| Compound | Space group | Method | Estimated Eg [eV] |
|---|---|---|---|
| C10H22CoN4O16P4 | P-1 | ML-HSE | 4.38 |
| Rb4Ag2BiAs | P1 | ML-HSE | 1.54 |
| Ba3P4Pb3O17 | Pmma | ML-DD-RSH-CAM with spin-orbit coupling | 6.26 |
| VIn2AsBr2O5F2 | P-1 | ML-HSE | 2.85 |
| BiAlHf2Ti4O16 | P2/c | ML-HSE | 3.18 |
| NaIn(CO3)2 | R-3 | ML-HSE | 5.44 |
| Ca3WN4 | Pnma | ML-HSE | 3.61 |
| Zn4O3(OH)2 | P-3m1 | ML-DD-r2SCANH with spin-orbit coupling | 4.39 |
| Fr2PuI6 | Fm-3m | ML-HSE | 1.31 |
| Ba2LaUO6 | I4/m | ML-HSE | 3.94 |
| Au4Zn3Sn2Sb | P3m1 | ML-HSE | 0.00 |
| Lu2Br5Cl | Pnc2 | ML-HSE | 5.24 |